Machine-learning estimates, not calculations

## Pm-3m AuZn(110) covered by P2_1/m Pt6Si5(001)
ML-estimated r2SCAN+rVV10 results
work of separation per unit area: 2.63 J/m²

## Fm-3m HfN(100) covered by I4_1md NbP(103)
ML-estimated r2SCAN+rVV10 results
work of separation per unit area: 2.38 J/m²

## Fm-3m HfN(100) on P63/mmc VP(10-10)
ML-estimated r2SCAN+rVV10 results
work of separation per unit area: 2.33 J/m²

## Fm-3m Ar(111) on P42/nmc HfO2(001)
ML-estimated r2SCAN+rVV10 results
work of separation per unit area: 0.2 J/m²